Estimated by a model fitted to DFT

CaMg2Sb2(0001) on rhombohedral alumina(01-12) by estimated r2SCAN+rVV10 -> work of separation 0.94 J/m²
Pm-3m Cu3Au(110) on Fd-3m Si(110) by estimated r2SCAN+rVV10 (remark: this method failed a lab check: work of separation) -> work of separation 2.77 J/m²
nickel disilicide (111) on barium sulfide (100) by estimated r2SCAN+rVV10 (remark: this method failed a lab check: work of separation) -> work of separation 0.64 J/m²
YZn(111) on hafnium disulfide (0001) by estimated r2SCAN+rVV10 (remark: this method failed a lab check: work of separation) -> work of separation 1.74 J/m²
strontium(001)/ditantalum silicide (101) interface by estimated r2SCAN+rVV10 (remark: this method has passed no lab check, and failed one on pairs that react) -> work of separation 1.64 J/m²
Pmn21 WTe2(001) on I4/mmm Y2BiO2(101) by estimated r2SCAN+rVV10 -> work of separation 0.67 J/m²
silicon diselenide (010) on platinum diphosphide (100) by estimated r2SCAN+rVV10 -> work of separation 0.45 J/m²
Fm-3m Pt(100) on P63/mmc Ta3AlC2(0001) by estimated r2SCAN+rVV10 -> work of separation 6.78 J/m²